A fitted model's guesses for real and hypothetical materials (not calculations).

* PbNi(PO₃)₂ (space group Cmc2₁, no. 36): ML-HSE high-frequency dielectric constant 3.37
* LiYFeH6 (space group F-43m), temperature: 300: ML-r²SCAN isotopically pure average lattice thermal conductivity at 300 K (r2SCAN, BTE) 5.5 W/(m K)
* Rb₂Ag(HfO₃)₂ (space group C2/m, no. 12): ML-r²SCAN m_e* 3.5 m₀
* P-6m2 WC(10-11) on F-43m InP(100): ML-r²SCAN+rVV10 (remark: this method failed a lab check) work of interfacial separation 3.03 J m⁻²
* Mg₈Cu₃Ag₄I₉ (space group Pc, no. 7): ML-r²SCAN shear modulus G 9.0 GPa
* Cs₆ScTi₃GaTe₁₁ (space group P-1, no. 2): ML-r²SCAN estimated E_g 1.09 eV
* O₁₂Ge (space group R-3, no. 148): ML-r²SCAN bulk modulus K 16.2 GPa
* MgZrN₂ (space group R-3m, no. 166), interstitial Zr (Zrᵢ), in the growth that favours it most: ML-r²SCAN with HSE06 band edges (remark: further charges may be stable) E_form (E_F at midgap) 4.16 eV
* ScVB₄ (112) surface (space group Immm, no. 71): an ML model of the study of adsorption in HSE06+D4 (starting from r²SCAN's structures) OH adsorption energy (HSE06+D4) -1.80 eV
* amorphous Ga38Ti38Si24 oxide: ML-r²SCAN with HSE06's shift (remark: a learned potential made the glass; this method failed a lab check) estimated Tauc band gap 4.41 eV
* strontium trisulfide (211) surface (space group P-42₁m, no. 113): ML-r²SCAN E_vac − E_VBM 4.96 eV
* Re3HSe4 (space group Cmcm), (130) surface, from the bulk band edges: ML-HSE E_vac − E_VBM 5.54 eV
* anti-K2NiF4-type Ca₄Bi₂O, K substituting for Ca (KCa): ML-r²SCAN+rVV10 with HSE06 band edges (remark: further charges may be stable) (0/-) thermodynamic transition level above the valence band edge 0.00 eV
* cesium strontium fluoride (space group Pm-3m, no. 221): ML-r²SCAN+U m_e* 0.45 m₀
* K₂Th₂Se₅ (space group P1, no. 1): ML-r²SCAN+rVV10 bulk modulus K 31.8 GPa
* rhenium(10-10)/WSi₂N₄ monolayer contact: ML-r²SCAN+rVV10 unrelaxed work of separation W_sep 0.52 J m⁻²
* HfFeRhSn (space group F-43m): ML-r²SCAN intraband plasma frequency 2.90 eV
* rhombohedral barium hexafluorostannate (11-20) with a cubic potassium chloride (100) overlayer: ML-r²SCAN+rVV10 with HSE06 band edges valence band offset (KCl relative to BaSnF₆) 3.32 eV
* ScGa7N8 (space group Cm), O on N's site, in the growth that favours it most: ML-r²SCAN with HSE06 band edges (remark: further charges may be stable) E_form (E_F at midgap) -0.08 eV
* Rh (space group Fm-3m), dilute Cr solute: ML-r²SCAN enthalpy of solution from the pure element -0.57 eV
* Ni₂Rh₄Sn₂B (space group I4/mmm, no. 139), Ni_Rh–Rh_Ni double antisite, charge: 0: ML-r²SCAN formation energy of a pair of neighbouring anti-site defects 0.12 eV
* ZnInCrOSe₃ (space group P1, no. 1): ML-r²SCAN+rVV10 shear modulus G 28.2 GPa
* FeGaIn₂O₆ (space group R3, no. 146): ML-r²SCAN+U and HSE06 static ε_r 15.2
* Rh5Y4Pt (space group C2/m), (510) surface: ML-r²SCAN+rVV10 γ_surf 1.78 J m⁻²